About these data: all values are estimated by a machine-learned model of the named method and are neither calculated nor measured. Some random noise has been added.

In ML-estimated HSE06, the interstitial trapping energy (energy before capture minus energy after, neutral charge states throughout) associated with nitrogen at an interstitial site attached to a vacancy with four In on neighbouring lattice sites in Si is 2.1 eV.
When the lithium interstitial added to a vacancy decorated with four Si on adjacent substitutional sites in diamond-cubic Ge (Fd-3m) (remark: all defects neutral) is treated with ML-estimated HSE06, the stepwise interstitial binding energy is about 1.4 eV.
Note on an extra nickel atom between lattice sites trapped by a vacancy whose nearest neighbours include two S in silicon (Si): neutral-interstitial binding energy with ML-estimated HSE06 is 2.1 eV.
ML-estimated HSE06 complex binding energy for neutral defects (> 0 is attractive) for a nearest-neighbor S_i–S_i pair in α-germanium: 0.7 eV.
Next is the Cr interstitial paired with a substitutional Sn dopant in diamond-cubic Ge (Fd3̄m), where ML-estimated HSE06 puts the pair binding energy (positive if bound) for neutral pair from neutral constituents at 0.3 eV.
For a vacancy–Cd defect pair (Va_Ge–Cd_Ge) in zincblende Si0.5Ge0.5 (F-43m, no. 216, compositionally ordered alloy), we find the ML-estimated HSE06 binding energy (neutral pair from neutral constituents, energy cost of separating the pair) to be 1.98 eV.
